# Neural-network predictions for known or invented materials (not simulated directly)

Crystal & Space group & Theory & Drude plasma frequency [eV] \\
\hline
orthorhombic RhSc$_{2}$Si$_{6}$ & Pbam & ML-r2SCAN meta-GGA & 3.16 \\